Predictions of a model fitted to DFT for known or invented materials (not first-principles results):

compound	space group	case	theory	surface energy per unit area [J/m2]
Mg2PdIn	F-43m, #216	(100) surface	ML-r2SCAN	1.0
AcScGeO5	C2/c	(001) surface	ML-r2SCAN	1.1